Compound	Space group	Case	Functional	Remark	Result
amorphous Si53Al47 oxide	-	-	ML-r2SCAN	a learned potential made the glass	predicted bandgap energy with band tails included 4.6 eV
amorphous B65Se35	-	-	ML-r2SCAN with HSE06's shift	a learned potential made the glass; this method failed a lab check	predicted Tauc-plot optical bandgap 2.5 eV
amorphous 55La₂O₃·23.3SiO₂·15.5MgO·6.2ZrO₂	-	-	ML-r2SCAN+rVV10	a learned potential made the glass	formation energy relative to the pure elements -3.6 eV atom⁻¹
Th3Al2GaAuN8	Cm	-	ML-r2SCAN	-	r2SCAN high-frequency relative permittivity 7.9
La₂O₃(0001) [P3̄m1]/CuGaSe₂(101) [I4̄2d], lattice match 2	-	-	ML-r2SCAN+rVV10 with HSE06 band edges	-	VBM of the film relative to the substrate -1.9 eV
Sn7GeO16	Immm	Br on O's site	ML-r2SCAN with HSE06 band edges	further charges may be stable	(0/+1) charge transition level above the VBM 2.8 eV
Zr₂TiAl₃	P6₃/mmc	(101̄1) face	ML-r2SCAN	-	surface energy σ 1.9 J/m^2
Ti₄Be₅Si₃	Amm2	-	ML-r2SCAN	-	shear modulus 134 GPa
NaInSiSb	R3̄m	(0001) face	ML-r2SCAN+rVV10	-	ionisation energy 2.2 eV
interface of Ba₀.₅Pb₀.₅Zr₀.₅Ti₀.₅O₃ with LaScO₃ grown on BaSn₀.₅Ge₀.₅O₃(001)	-	-	an ML model of a dielectric-dependent hybrid + spin-orbit coupling	this method failed a lab check	CBM of the second layer relative to the first layer 2.1 eV
amorphous Si₀.₆₄Ca₀.₁₈Y₀.₁₈O₁.₁₇₄N₀.₃₇₁	-	-	ML-r2SCAN+rVV10	a learned potential made the glass	ρ 3.2 g/cm³
Sr2TcGa2O7	P-421m	-	ML-HSE06	-	predicted electronic band gap 3.1 eV
Ag₃TaS₄	P4̄3m	point defect Br_S	ML-r2SCAN+rVV10 with HSE06 band edges	further charges may be stable	(0/+1) charge transition level above the VBM 1.6 eV
Sr5Si2N6	C2/c	at 300 K	ML-r2SCAN	-	kL (no isotope scattering) 1.7 W m⁻¹ K⁻¹
CaAlMo₂O₃	P1	-	ML-r2SCAN	-	predicted electronic band gap 0.0 eV
α-In₂Se₃ monolayer (tetrahedral In down) contacted by Cu(100)	-	-	ML-r2SCAN+rVV10	-	energy per unit area to separate the interface into unrelaxed slabs 0.9 J/m^2
Ga₆S₇	P2₁/m	(102̄) face, from the bulk band edges	ML-r2SCAN	-	ionisation energy 5.3 eV
Ca₂BiO₂(AsO₄)	Cmc2₁	point defect Sn_Bi	ML-HSE06	further charges may be stable	(0/+1) charge transition level above the VBM 2.1 eV
PdP2O6	C2/c	-	ML-r2SCANh	-	ε(0) 4.7
GaPt	Pmma	-	ML-r2SCAN	without LO-TO splitting	highest optical phonon frequency at Γ 223 cm-1
Ti₃CO₈	P2	-	ML-HSE06	without LO-TO splitting	highest optical phonon frequency at Γ 1485 cm-1
SnS₆	Pbca	point defect Va_S⁰, at the S-rich extreme	ML-r2SCAN+rVV10	-	energy of formation 0.2 eV
OSi₂	P6₂22	-	ML-r2SCAN, quasi-harmonic to first order	-	r²SCAN orientation-averaged coefficient of linear thermal expansion at room temperature 6 ppm/K
Hf12Sc4Si3GeAs9S3	P3m1	-	ML-r2SCAN+rVV10	-	formation energy per atom -1.3 eV atom⁻¹
MnGe3S6	P6322	Mn and Ge on each other's sites, charge: 0	ML-r2SCAN	-	energy cost of swapping two nearby atoms 1.1 eV
Bi2Zn2O5	P2/m	-	ML-r2SCAN	-	predicted electronic band gap 2.1 eV
interface between Ag(001) and Al-terminated 211 MAX-type Ta₂AlC(0001)	-	-	ML-r2SCAN+rVV10	this method failed a lab check	work of interfacial separation per unit area 2.7 J/m^2
PbNi₈Co₃(PO₄)₈	P1	evaluated at temperature T = 300 K	ML-r2SCAN+U	-	kL (no isotope scattering) 2.6 W m⁻¹ K⁻¹
interface of β-Al₁.₅In₀.₂₅Ga₀.₂₅O₃ with β-AlGaO₃ grown on β-Al₀.₅Ga₁.₅O₃(010)	-	-	an ML model of a dielectric-dependent hybrid + spin-orbit coupling	this method failed a lab check	VBM of the first layer relative to the second layer -0.2 eV
ScAsSe₄ homobilayer	-	-	ML-r2SCAN+rVV10	this method failed a lab check	separation work 0.27 J/m^2
TbReCo	Imma	-	ML-r2SCAN, quasi-harmonic to first order	-	r²SCAN orientation-averaged coefficient of linear thermal expansion at room temperature 8 ppm/K
Rb3AsSe4	Pnma	-	ML-HSE06 with spin-orbit coupling where it matters, over all directions	-	electron effective mass 0.8 m_e